- Fr₃Mn₂Br₇ [I4/mmm, #139]: ML-r²SCAN+U+rVV10 estimated band-gap energy 3.85 eV
- VNi₃/Si(110), with H segregation: ML-r²SCAN with HSE06 band edges (remark: this method failed a lab check) Ec − EF at the interface 0.55 eV
- Ca₅Si₃O₁₁ [P1̄, #2]: ML-r²SCAN+rVV10 estimated band-gap energy 5.15 eV
- tetragonal MgH₂(100) on a cubic InP(110) substrate, lattice match 3: ML-r²SCAN+rVV10 with HSE06 band edges VBO (MgH₂ − InP) -2.19 eV
- Nb₃Si₅As [C2, #5], (112) surface plane: ML-r²SCAN+rVV10 surface energy 2.07 J/m²
- HfS₃ [Cmcm, #63], S-site N (N_{S}): ML-r²SCAN+rVV10 with HSE06 band edges (remark: further charges may be stable) ε(0/−1) − Ev 1.04 eV
- Sn₃F₈ [P2₁/c, #14]: ML-r²SCAN+rVV10 estimated band-gap energy 3.82 eV
- Rb2PtCd [Cmcm], (100) surface: ML-r²SCAN workfunction 1.69 eV
- Ag₄S₂Cl [Cmcm, #63]: ML-r²SCAN heat of formation -0.22 eV/atom
- Cs₄Ti₃B₁₂N₁₂O₈ [P1̄, #2]: ML-r²SCAN static dielectric constant ε0 9.0
- NaLi₅Be₃Se₃S₃ [R3̄m, #166]: ML-r²SCAN estimated band-gap energy 3.19 eV
- amorphous Si85Ta9Al6 oxynitride with 50% N: ML-r²SCAN+rVV10 (remark: a learned potential made the glass) formation energy E_f -1.94 eV/atom
- Nb₃Zn₄Ir₂Pt₃ [Pmm2, #25]: ML-r²SCAN bulk resistivity at room temperature 36.2 μΩ-cm
- Y2Se3 [Fddd], Zr on Y's site: ML-r²SCAN+rVV10 with HSE06 band edges (remark: further charges may be stable) ε(+1/0) − Ev 1.81 eV
- NbFe₂NiIr₂ [P4/mmm, #123]: ML-r²SCAN estimated band-gap energy 0.00 eV
- amorphous Cu77Ni23 oxide: ML-r²SCAN with HSE06's shift (remark: a learned potential made the glass; this method failed a lab check) estimated optical band gap Eg from the Tauc plot 3.13 eV
- BaMnTaN₃ [P2₁/c, #14], native N interstitial (Nᵢ), at the allowed chemical potentials that minimize its formation energy: ML-r²SCAN with HSE06 band edges (remark: further charges may be stable) formation energy for EF in the middle of the band gap 2.07 eV
- ordered NaI₀.₂Cl₀.₈ [C2/m, #12]: ML-r²SCAN CBM effective mass 0.38 m_0
- Se [P3121], O on Se's site: ML-r²SCAN+rVV10 with HSE06 band edges (remark: further charges may be stable) ε(0/−1) − Ev 1.08 eV
- Sr₂W₂Ge₂C [C2/m, #12]: ML-r²SCAN heat of formation -0.30 eV/atom
- CsGeI₃ [P2₁2₁2₁, #19], (011) surface plane: ML-r²SCAN ionization potential 5.74 eV
- tetragonal AlInP₂(001) [zincblende (100)] on a tetragonal MgSiAs₂(101) substrate: ML-r²SCAN+rVV10 with HSE06 band edges VBO (AlInP₂ − MgSiAs₂) -0.15 eV
- amorphous As34Si24Nb42: ML-r²SCAN with HSE06's shift (remark: a learned potential made the glass; this method failed a lab check) estimated optical band gap Eg from the Tauc plot 2.39 eV
- CoCdTeSe [R3m, #160]: ML-r²SCAN+rVV10 (remark: without LO-TO splitting) highest Γ-point phonon frequency 215 cm^-1